Tl(0001)/LaAlO3(11−20) (rhombohedral perovskite structure) interface
functional: ML-r2SCAN+rVV10 with HSE06 band edges
Φ_Bn: 1.3 eV

Pt3Sn(111)/K-terminated KMgF3(001) (cubic perovskite structure) interface
functional: ML-r2SCAN+rVV10 with HSE06 band edges
Φ_Bn: 5.6 eV

Os(0001)/Hf-terminated SrHfO3(101) (orthorhombic perovskite structure) interface
functional: ML-r2SCAN+rVV10 with HSE06 band edges
Φ_Bn: 2.9 eV

Ir(001)/InTaO4(−111) (wolframite structure) interface
functional: ML-r2SCAN+rVV10 with HSE06 band edges
Φ_Bn: 2.4 eV

W(110) on ThO2(110) (fluorite structure)
functional: ML-r2SCAN+rVV10 with HSE06 band edges
Φ_Bn: 2.2 eV

Ir(111)/WO3(010) (monoclinic tungsten trioxide structure) interface
functional: ML-r2SCAN+rVV10 with HSE06 band edges
Φ_Bn: 0.1 eV

TiN(001)/Sn-terminated CaSnO3(010) (orthorhombic perovskite structure) interface
functional: ML-r2SCAN+rVV10 with HSE06 band edges
Φ_Bn: 0.5 eV

Hf(0001)/KBr(001) (rock salt structure) interface
functional: ML-r2SCAN+rVV10 with HSE06 band edges
Φ_Bn: 1.4 eV

In(101) on MgCO3(10−14) (calcite structure)
functional: ML-r2SCAN+rVV10 with HSE06 band edges
Φ_Bn: 2.3 eV

W(110) on Ta2O5(110) (B-type pentoxide structure)
functional: ML-r2SCAN+rVV10 with HSE06 band edges
Φ_Bn: 1.0 eV

TiN(001)/ThO2(110) (fluorite structure) interface
functional: ML-r2SCAN+rVV10 with HSE06 band edges
Φ_Bn: 2.1 eV

Ir(001)/YAlO3(100) (orthorhombic perovskite structure) interface
functional: ML-r2SCAN+rVV10 with HSE06 band edges
Φ_Bn: 3.8 eV